Surrogate-model predictions

- diamond cubic Si, defect pair of a substitutional zinc dopant and a substitutional silver dopant (Zn_Si–Ag_Si): ML-estimated HSE06 hybrid DFT pairing energy (neutral defects, isolated defects minus complex) 1.8 eV
- α-quartz SiO2, defect pair of a nitrogen interstitial defect and arsenic at the silicon position (N_i–As_Si): ML-HSE06 hybrid DFT pairing energy (As_Si^+ + N_i^0 -> (As_Si–N_i)^+, isolated defects minus complex) 0.38 eV
- α-Al2O3, defect pair of silicon at the aluminum position and arsenic at the aluminum position (Si_Al–As_Al): ML-HSE06 hybrid DFT (remark: shallow levels aren't counted) (+/−) charge transition level above the VBM 5.53 eV
- 2H-MoS2 in No. 194, defect pair of yttrium at the molybdenum position and tantalum at the molybdenum position (Y_Mo–Ta_Mo): ML-estimated HSE06 hybrid DFT (remark: shallow levels aren't counted) (−/2−) charge transition level above the VBM 0.42 eV
- cubic Sc2O3, defect pair of a sodium interstitial defect and arsenic at the scandium position (Na_i–As_Sc): ML-estimated HSE06 hybrid DFT (remark: shallow levels aren't counted) (3+/+) charge transition level below the CBM 3.05 eV
- monoclinic HfO2 in P21/c, Fe on Hf's site next to Nb on Hf's site: ML-predicted HSE06 hybrid DFT (remark: shallow levels aren't counted) (2+/+) charge transition level above the VBM 0.5 eV
- argutite (GeO2), defect pair of tellurium at the oxygen position and hafnium at the germanium position (Te_O–Hf_Ge): ML-predicted HSE06 hybrid DFT pairing energy (Hf_Ge^0 + Te_O^4+ -> (Hf_Ge–Te_O)^4+, isolated defects minus complex) 0.55 eV
- wurtzite AlN, defect pair of strontium at the aluminum position and manganese at the aluminum position (Sr_Al–Mn_Al): estimated HSE06 hybrid DFT (remark: shallow levels aren't counted) (+/0) charge transition level above the VBM 1.22 eV
- wurtzite GaN, defect pair of a chromium interstitial defect and cadmium at the gallium position (Cr_i–Cd_Ga): ML-predicted HSE06 hybrid DFT pairing energy (Fermi level in the middle of the gap, isolated defects minus complex) 1.49 eV
- zinc-blende AlAs, N_i migration, charge state +2: ML-estimated r2SCAN meta-GGA migration barrier 1.64 eV
- 4H-SiC, defect pair of rhenium at the carbon position and germanium at the carbon position (Re_C–Ge_C): ML-HSE06 hybrid DFT (remark: shallow levels aren't counted) (0/−) charge transition level above the VBM 3.04 eV
- diamond-cubic Ge, defect pair of a substitutional tellurium dopant and a substitutional arsenic dopant (Te_Ge–As_Ge): ML-HSE06 hybrid DFT pairing energy (As_Ge^+ + Te_Ge^2+ + 2 e⁻ -> (As_Ge–Te_Ge)^+, isolated defects minus complex) 0.29 eV